Machine-learning estimates, not calculations

surrogate r²SCAN+rVV10 predicts that LiZnP(110) (F-43m) with a RuIn3(101) (P4_2/mnm) overlayer has a work of separation of 1.21 J/m².
surrogate r²SCAN+rVV10 predicts that K3As(0001) (P6_3/mmc) with a WN(10-10) (P-6m2) overlayer (remark: this method failed a lab check: work of separation) has a work of separation of 0.81 J/m².